Properties predicted by machine learning for known or invented materials:

[ML-r²SCAN] amorphous SiO2/HfO2 with a mixed-oxide dipole layer (75% Gd, 25% Ag) (remark: a learned potential made the glass; this method failed a lab check; the HfO2 is largely crystalline): threshold voltage shift = -0.72 V
[ML-PBEsol] rhombohedral Ba2Pd6SbP in R-3m, (0001) facet: work function Φ = 2.5 eV
[ML-r²SCAN+rVV10 with HSE06 band edges] CoAl(110)/baddeleyite-structured ZrO2(111) interface: barrier height ΦBn = 1.3 eV
[ML-r²SCAN+rVV10 with HSE06 band edges] Fm-3m TiN(100) on R-3m NaLuS2(0001) (remark: this method failed a lab check): barrier height ΦBn = 1.5 eV
[ML-r²SCAN with HSE06 band edges] rhombohedral NaNbO3 in R-3, V_Nb (remark: further charges may be stable): (0/+) level relative to the valence band maximum = 1.9 eV
[ML-r²SCAN] Pb(ClO4)2·3H2O in P63/m (remark: without LO-TO splitting): highest phonon wavenumber at q = 0 (without LO–TO splitting) = 3775 cm⁻¹
[ML-r²SCAN] triclinic La3LuCu4Pd8 in P-1: bulk resistivity at room temperature = 24 uOhm cm
[ML-r²SCAN on a learned potential's paths] monoclinic Ba12Pt5As in C2/m, Pt vacancy migration, path: the easiest: diffusion barrier = 1.5 eV
[ML-RPBE] monoclinic Pd4Tl3 in C2/c, (110) facet: E_surf = 0.5 J/m^2
[ML-HSE06] rhombohedral MgSnO3 in R-3, Mg_Sn (remark: further charges may be stable): (−/0) level relative to the valence band maximum = 1.3 eV
[ML-r²SCAN] monoclinic Rb3CdB5O10 in P2_1/c, evaluated at temperature T = 300 K: κ_lat without phonon-isotope scattering = 0.8 W/mK
[ML-r²SCANh] rhombohedral CoBaTiTaO6 in R3m: ε(0) = 38
[ML-r²SCAN] InB26As27 in C2: predicted electronic band gap = 1.2 eV
[ML-PBEsol] cubic MgZr12Al3 in Im-3m, (411) facet: E_surf = 1.9 J/m^2
[ML-r²SCAN] VMg2SbO6 in R3: ε(0) = 12
[ML-r²SCAN+U] Cr2(AsO4)Br in P21/c: electron band mass = 5 m_0